Rough figures, taken from calculations and perturbed at random.

Q: What is the approximate r2SCAN+rVV10 with HSE06 band edges electron barrier from the lower sheet into the upper for 1L-WSeTe/1L-PdSe<sub>2</sub>? A: about 0.5 eV.
[approximate HSE06 hybrid DFT] The metastable transition level below conduction band (+4/+3) for the (Sn<sub>Ga</sub>–C<sub>O</sub>) defect complex in β-gallium sesquioxide (C2/m, #12) is 2.53 eV.
The predicted binding energy (positive if they attract) (F_O(+1) + v_Zr(-4) → F_O–v_Zr(-3)) for F on O's site next to a vacancy of Zr in monoclinic ZrO2 (P21/c) (remark: F_O–v_Zr can rearrange into a lower defect; v_Zr can rearrange into a lower defect), using approximate HSE06 hybrid DFT, is about 1.95 eV.
Evaluating the binding energy (positive if they attract) (Fermi level at mid-gap) for the (Y<sub>Hf</sub>–Si<sub>Hf</sub>) defect complex in hafnon (hafnium(IV) silicate) with approximate HSE06 hybrid DFT gives 0.27 eV.
The short answer is that the approximate r2SCAN meta-GGA lowest energy found relative to the nearest pair (charge +2, 5.08 Å apart) for the (Si<sub>In</sub>–Hf<sub>In</sub>) defect complex in bixbyite diindium trioxide (Ia-3, #206) is 0.4 eV.
We consider orthorhombic Na<sub>3</sub>AgO<sub>2</sub> (001) covered by tetragonal BaMoO<sub>4</sub> (001), for which the approximate r2SCAN+rVV10 with HSE06 band edges valence offset (film less substrate) is about -2.3 eV.
With approximate HSE06 hybrid DFT, the conduction band offset (Ge less Si) for the interface of Ge on Si(001) is about 0.27 eV.
Based on approximate HSE06 hybrid DFT, the transition level below conduction band (-1/-2) for the (Mg<sub>Si</sub>–Ge<sub>Si</sub>) defect complex in 4H-carborundum (P6<sub>3</sub>mc, #186) is estimated at about 2.15 eV.
